{"formula": "Ba2CaB6O12", "sg": "R-3, #148", "xc": "ML-r²SCAN", "total (electronic + ionic) dielectric constant": 7.4}
{"formula": "Sn3PbO5", "sg": "P21, #4", "case": "(101) surface, from the bulk band edges", "xc": "ML-HSE", "ionization energy [eV]": 5.05}